A fitted model's guesses

At the ML-DFT (r2SCAN) level, Mn and Mo on each other's sites in MoCr2MnAl2 (P4mm) (charge: 0) shows an E_f (close antisite pair) of -0.35 eV. At the ML-DFT (r2SCAN) level, the interchange of one Sn atom and one U atom in U-Cu-Sn compound U3Cu3Sn4 (I-43d) (charge: 0) shows an E_f (close antisite pair) of 2.55 eV.